These calculated values have been blurred a little, so none is exact

approximate DFT-HSE06 predicts that a Zr_Hf-O_i pair in hafnium dioxide (HfO2) in #29 (remark: the host may rearrange around Zr_Hf–O_i(+2)) has a transition level above valence band (+2/0) of 1.11 eV.

approximate DFT-HSE06 predicts that a C_Al-Mg_Al pair in alpha-aluminium oxide has a transition level above valence band (+2/+1) of 0.34 eV.

approximate DFT-HSE06 predicts that a C_O-Mg_Si pair in alpha-quartz silicon dioxide has a transition level above valence band (-1/-2) of 5.8 eV.

approximate DFT-HSE06 gives Ge on Zr's site next to Y on Zr's site in monoclinic ZrO2 in P21/c a transition level above valence band (0/-1) of 0.77 eV.